crystal, space group, functional, absorptive part of the interband relative permittivity at 1 eV
LaCaRu2Ga2, P-3m1, ML-DFT-r2SCAN, 36.5
YTiMg, I4mm, ML-DFT-r2SCAN, 36.7
PuAu2, Fd-3m, ML-DFT-r2SCAN, 44.2
Y6Np9S20, I-43d, ML-DFT-r2SCAN, 8.3
YIr2Ti, P4/mmm, ML-DFT-r2SCAN, 25.1
MnTaN2, R3m, ML-DFT-r2SCAN, 11.0
EuV14Co7Ge7, P3m1, ML-DFT-r2SCAN, 35.0
Hf2Mn2AsCSN, P6_3mc, ML-DFT-r2SCAN, 21.5
Pt3Sn2Sb2, C2/m, ML-r2SCAN+rVV10, 37.3
Ba3AgTe2O9, P-3m1, ML-DFT-r2SCAN, 2.16
ScMg2Pt3, P-3m1, ML-DFT-r2SCAN, 21.6
Ca2Ni3PdSn4, P-4m2, ML-DFT-r2SCAN, 30.5
Y2Rh3Cu, R-3m, ML-DFT-r2SCAN, 42.0
Pr3Mn4Cr2Sn2, P3m1, ML-DFT-r2SCAN, 27.4
ZrHf4Zn5, P4/mmm, ML-DFT-r2SCAN, 29.8
Ca4ZnPd3, P4/mmm, ML-DFT-r2SCAN, 39.6
Ca2Zr2N3, C2/m, ML-DFT-r2SCAN, 12.8
Hf2Zn8Ga6Sn, P-3m1, ML-DFT-r2SCAN, 59
Sr13La2Zn13Bi9P9, P-6m2, ML-DFT-r2SCAN, 2.35
CuGaOTe, P4/nmm, ML-DFT-r2SCAN, 6.7
Sc4NiRh2Ag, R-3m, ML-DFT-r2SCAN, 19.0
Ta2Si10Ir5Ru3, I4/mmm, ML-DFT-r2SCAN, 22.0
Zr4AgC3, P63/mmc, ML-DFT-r2SCAN, 35.8
NbMn2Hf5, I4/mmm, ML-DFT-r2SCAN, 38.5